Within ML-HSE06, the (11-20) surface of K6CaO4 (P63mc) (from the bulk band edges) is found to have an ionization potential (IP) of 2.54 eV.
Within ML-HSE06, Bi2CaMn2(001) (I4/mmm, no. 139) (from the bulk band edges) is found to have an ionization potential (IP) of 3.03 eV.
The (110) surface of NaLa3GeS3 (I4132) (from the bulk band edges) was studied in ML-r2SCAN, where its ionization potential (IP) equals 3.24 eV.
Within ML-HSE06, the (0001) face of platinum diselenide (PtSe2) (R-3m, no. 166) (from the bulk band edges) is found to have an ionization potential (IP) of 5.53 eV.